{"compound": "Y9ScSb2Se18", "space_group": "P21, monoclinic", "method": "ML-HSE06", "ion-clamped dielectric constant": 8}
{"compound": "Ag2CdZn3Ga2S8", "space_group": "P1", "method": "ML-r²SCAN", "ion-clamped dielectric constant": 5.7}
{"compound": "iron(II) tungstate (FeWO4)", "space_group": "P-1, triclinic", "method": "ML-r²SCAN", "ε∞ (r2SCAN)": 6.0}
{"compound": "CaLaPbNbO6", "space_group": "Pc, monoclinic", "method": "ML-HSE06", "ion-clamped dielectric constant": 4.8}
{"compound": "CaAl2S4", "space_group": "Fddd", "method": "ML-r²SCAN and PBEsol+U", "ion-clamped dielectric constant": 4.7}
{"compound": "K2HgCr2O8", "space_group": "R-3m, rhombohedral", "method": "ML-HSE06", "ion-clamped dielectric constant": 3.4}
{"compound": "As2PAu3S3", "space_group": "R3", "method": "ML-r²SCAN", "ε∞ (r2SCAN)": 9}
{"compound": "Pb2CdO2BrCl", "space_group": "Cm, monoclinic", "method": "ML-r²SCAN+rVV10 and HSE06", "ion-clamped dielectric constant": 4.7}
{"compound": "NaNiVO4", "space_group": "Cmcm", "method": "ML-HSE06", "ion-clamped dielectric constant": 3.8}
{"compound": "strontium thioaluminate (SrAl2S4)", "space_group": "I-4, tetragonal", "method": "ML-HSE06", "ion-clamped dielectric constant": 4.2}
{"compound": "Tl3CaCdTa3O14", "space_group": "C2/m, monoclinic", "method": "ML-r²SCAN", "ε∞ (r2SCAN)": 5.8}
{"compound": "FrK2Cu3P2", "space_group": "R-3m, rhombohedral", "method": "ML-HSE06, on the structure from r²SCAN+rVV10", "HSE06 electronic dielectric constant": 6.2}
{"compound": "CdRuO4", "space_group": "P21/c, monoclinic", "method": "ML-HSE06", "ion-clamped dielectric constant": 6.1}
{"compound": "PbCa8Cu7O16", "space_group": "P-1, triclinic", "method": "ML-r²SCAN", "ε∞ (r2SCAN)": 5.9}
{"compound": "K2CaTe2", "space_group": "Cmc21, orthorhombic", "method": "ML-r²SCAN", "ion-clamped dielectric constant": 3.8}
{"compound": "La4AlPd2AuS12", "space_group": "Ibam, orthorhombic", "method": "ML-r²SCAN", "ε∞ (r2SCAN)": 9}